A machine-learned model estimated all of the following values to approximate the stated functional; they are not calculations or measurements. Some random noise has been added.

Note on an overlayer of Ru(0001) on Ga-ended Ti2GaC(0001) (211 MAX type) with 8.8 atoms of C per square nanometre at the buried interface (remark: this method has passed no lab check, and failed one on pairs that react): film-substrate work of separation (including relaxation, with the impurity remaining on the surface where it is more stable) with surrogate r2SCAN+rVV10 is 3.72 J m-2.
Going by surrogate r²SCAN, the work of separation for the interface between Pd(001) and C-ended WC(0001) (tungsten carbide type) containing Ti at a dose of 1.3e15 cm^-2 (remark: not checked against measurements) should be 5.46 J m-2.
Method: surrogate r2SCAN+rVV10; property: interfacial work of separation (both surfaces relaxed, impurity retained by the one that binds it more strongly); structure: a layer of Cu(111) on a substrate of Sc-ended ScB2(0001) (aluminium diboride type) with 7.8e14 atoms/cm² of H sandwiched between them (remark: this method has passed no lab check, and failed one on pairs that react); value: 2.3 J m-2.
The surrogate r²SCAN functional places the work of separation after relaxation for the interface between Pb(001) and Ti-ended Ti2AlC(0001) (211 MAX type) containing B impurities at 3.1e14 cm⁻² (remark: not checked against measurements) at 2.0 J m-2.
For the separation energy per unit area (after relaxation, impurity kept on the side that minimizes the energy) for an overlayer of Sb(0001) on NaCl(001) (rock salt type) with an amount of Cl equivalent to 0.86 ML at the buried interface (remark: not checked against measurements), the surrogate r²SCAN value is about 0.1 J m-2.
When CuPd(110) in contact with PdCoO2(01-12) (delafossite type) across an interface containing 7.7 atoms of F per square nanometre (remark: this method has passed no lab check, and failed one on pairs that react) is treated with surrogate r2SCAN+rVV10, the impurity-modified work of separation is 1.6 J m-2.
In the case of the Sn(100)/AlF3(01-12) (rhombohedral trifluoride type) junction incorporating a sheet density of 1.4e15 P atoms per cm² (remark: this method failed a lab check: a work of adhesion's change between two substrates), the relaxed separation work from surrogate r2SCAN+rVV10 is 0.2 J m-2.
This section concerns ZrO2(111) (baddeleyite structure) covered first with O at 12.8 atoms per nm² and then with Cd(0001) (remark: not checked against measurements), whose film-substrate work of separation (including relaxation, with the impurity remaining on the surface where it is more stable) in surrogate r²SCAN is 0.18 J m-2.
Within surrogate r2SCAN+rVV10, the work of separation after relaxation for the Ag(001)-on-SrO(001) (rock salt type) interface carrying F at a coverage of 3/4 ML (remark: this method failed a lab check: a work of adhesion's change between two substrates) comes to 1.35 J m-2.
